Surrogate-model predictions

Crystal, Space group, System, Method, Remark, Result
4H-SiC, P63mc, Ge on C's site next to interstitial C, estimated HSE06, -, E_b for neutral defects (energy cost of separating the pair) 0.38 eV
orthorhombic HfO2, "Pca2_1, no. 29", pair made of Se replacing O and W replacing Hf, surrogate HSE06, shallow levels aren't counted, E(2+/+) - E_VBM 3.09 eV